Neural-network predictions for possibly hypothetical materials.

When the scandium palladium silicide ScPd₃Si₂ (P6/mmm) is calculated with ML-DFT (r2SCAN), the B/G ratio is 2.5. When Cu₃SeS₃Cl (R3m) is calculated with ML-DFT (r2SCAN), the specific heat cv at 298 K is 0.46 J/g·K. We ran ML-r2SCAN+rVV10 on Pr₂TeSe₂ (I4̄2d) (at 300 kelvin) and found that its frequency below which phonons contribute 90% of κL is 119 cm⁻¹. We ran ML-r2SCAN with HSE06's shift on melt-quenched amorphous BOxNy (N/(N+O) = 0.5) (remark: a learned potential made the glass; this method failed a lab check) and found that its refractive index n at λ = 633 nm is 1.68. We ran ML-DFT (r2SCAN) on intermetallic Pd₂In₃Sn (R3m) and found that its ratio of absorption cross-section to particle volume for a small sphere suspended in water at wavelengths of 400 to 700 nm is 16 μm²/μm³. We ran ML-DFT (r2SCAN) on Cd₂₄Hg₄Pd₁₀PtRh₃Au₁₂ (P1) and found that its interband part of Im ε(ω) at a photon energy of 3 eV is 10. When Ta4Nb5ZnIr3Rh5 (P4mm) is calculated with ML-DFT (r2SCAN), the largest atomic magnetic moment is 0.29 μB. When the orthorhombic Sr₂Ta₂O₇(010)/hexagonal WSe₂(0001) interface, coincidence cell 2 is calculated with ML-r2SCAN+rVV10 with HSE06 band edges, the conduction band lineup (Sr₂Ta₂O₇ measured from WSe₂) is 0.6 eV.